Machine-learning estimates, not calculations

3C-SiC (F-43m), B on C's site next to interstitial vanadium (V, which isn't a vacancy) / surrogate hybrid DFT (HSE06) / binding energy of the complex (neutral defects, positive if bound) 2.52 eV
Si, complex formed by interstitial vanadium and phosphorus on a lattice site / ML-estimated hybrid DFT (HSE06) / binding energy of the complex (neutral defects, positive if bound) 0.51 eV